Crystal; Symmetry; Functional; Figure of merit ρλ along the optimal transport axis [×10⁻¹⁶ Ω m²]
Co9Ta2W; P4/mmm; ML-r2SCAN; 15
Cu8GaIrLa5Sm5; P4/mmm; ML-r2SCAN; 14
In2Mg2MnScY12; P4/mmm; ML-r2SCAN; 29
Ba3In2Rh; C2/c; ML-r2SCAN; 27